Predictions of a model fitted to DFT for possibly hypothetical materials (not simulated directly):

ML-hybrid DFT (HSE06) run on TcAg3Cl8 (C222, #21) finished: estimated bandgap = 0.00 eV
ML-DFT (r2SCAN) run on Al9Pt2 (P21/c, #14), Al–Pt exchange defect, charge: 0 finished: close anti-site pair energy = 1.95 eV
ML-DFT (r2SCAN) run on Ti5TaPt2 (P-4m2), neutral Ti vacancy, Ti-rich finished: formation energy = 2.44 eV
ML-r2SCAN+rVV10 run on Fe(100)/1L WSSe (Se side down) contact finished: W_ad (unrelaxed) = 0.92 J/m2
an ML model of a dielectric-dependent hybrid+SOC run on β-Al0.25Ga1.75O3/β-Al1.25In0.25Ga0.5O3 heterojunction on β-Al0.5Ga1.5O3(010) (remark: this method failed a lab check) finished: conduction band lineup (β-Al1.25In0.25Ga0.5O3 measured from β-Al0.25Ga1.75O3) = 0.48 eV
ML-hybrid DFT (HSE06) run on GaHg2Cl5 (P2/c, #13) finished: estimated bandgap = 3.72 eV
ML-hybrid DFT (HSE06) run on Sn2AgSbTe4 (P2/m, #10) finished: estimated bandgap = 0.00 eV
ML-r2SCAN+rVV10 with HSE06 band edges run on cubic Nb3Ge(110)/orthorhombic YScO3(001) contact (remark: this method failed a lab check) finished: Schottky barrier height for electrons = 2.37 eV